Values estimated by a neural network for real and hypothetical materials (not simulated directly)

AlIn7Sb8 (F-43m), T = 300 K by ML-r²SCAN+rVV10 -> κ_lat without phonon-isotope scattering 11.4 W/m·K
KBiCdTe3 (Cmcm) by ML-r²SCAN+rVV10 -> isotopically pure average lattice thermal conductivity at 300 K (r2SCAN, BTE) 0.68 W/m·K
Be2Si2AsP3 (C2), temperature: 300 by ML-r²SCAN+rVV10 -> isotopically pure average lattice thermal conductivity at 300 K (r2SCAN, BTE) 94 W/m·K
Rb4HfCd6Se8S3 (P63/mmc) by ML-r²SCAN+rVV10 -> isotopically pure average lattice thermal conductivity at 300 K (r2SCAN, BTE) 0.61 W/m·K
Pt5SeS4 (P4_2/m), T = 300 K by ML-r2SCAN meta-GGA -> κ_lat without phonon-isotope scattering 42 W/m·K
Be2ZnSe3 (P3_1), temperature: 300 by ML-r²SCAN+rVV10 -> isotopically pure average lattice thermal conductivity at 300 K (r2SCAN, BTE) 20.5 W/m·K
MoRb2F6 (P6_3mc), T = 300 K by ML-r²SCAN+U -> κ_lat without phonon-isotope scattering 0.76 W/m·K
LiCuAgAsS4 (P-1), at 300 K by ML-r2SCAN meta-GGA -> κ_lat without phonon-isotope scattering 0.88 W/m·K
VCuAgO4 (I-4), T = 300 K by ML-r²SCAN+rVV10 -> κ_lat without phonon-isotope scattering 1.84 W/m·K
Ba3H4O (P3m1), temperature: 300 by ML-r²SCAN+rVV10 -> isotopically pure average lattice thermal conductivity at 300 K (r2SCAN, BTE) 3.5 W/m·K
PbTiCa2O6 (R3), T = 300 K by ML-r2SCAN meta-GGA -> κ_lat without phonon-isotope scattering 4.7 W/m·K
Ra3Ge2Bi6O16 (P-1), at 300 K by ML-r2SCAN meta-GGA -> κ_lat without phonon-isotope scattering 0.81 W/m·K
HgCu2Rb4O4 (C2/m), T = 300 K by ML-r²SCAN+U -> κ_lat without phonon-isotope scattering 0.77 W/m·K
MnMgSe2 (P-4m2), T = 300 K by ML-r²SCAN+rVV10 -> κ_lat without phonon-isotope scattering 15.3 W/m·K
CuBaAs2O7 (P-1), T = 300 K by ML-r2SCAN meta-GGA -> κ_lat without phonon-isotope scattering 1.98 W/m·K
MgSe (P63mc), temperature: 300 by ML-r2SCAN meta-GGA -> isotopically pure average lattice thermal conductivity at 300 K (r2SCAN, BTE) 26.5 W/m·K
CsMgTlO4 (Imma), T = 300 K by ML-r2SCAN meta-GGA -> κ_lat without phonon-isotope scattering 2.42 W/m·K
olivine-type InYbCaS4, T = 300 K by ML-r²SCAN+rVV10 -> κ_lat without phonon-isotope scattering 3.4 W/m·K
Mo7CdMg21O43 (R-3) by ML-r2SCAN meta-GGA -> isotopically pure average lattice thermal conductivity at 300 K (r2SCAN, BTE) 4.0 W/m·K
Ti3Ca2BaO9 (P-1) by ML-r2SCAN meta-GGA -> isotopically pure average lattice thermal conductivity at 300 K (r2SCAN, BTE) 2.31 W/m·K
CuP2 (Pbam), temperature: 300 by ML-r²SCAN+rVV10 -> isotopically pure average lattice thermal conductivity at 300 K (r2SCAN, BTE) 3.3 W/m·K
Sn2Ti2Hf7O22 (P2_1), T = 300 K by ML-r2SCAN meta-GGA -> κ_lat without phonon-isotope scattering 3.8 W/m·K
GaSiSe (P-3m1) by ML-r²SCAN+rVV10 -> isotopically pure average lattice thermal conductivity at 300 K (r2SCAN, BTE) 27.0 W/m·K
Mg9Ge2Se7S6 (Pbcn) by ML-r2SCAN meta-GGA -> isotopically pure average lattice thermal conductivity at 300 K (r2SCAN, BTE) 1.95 W/m·K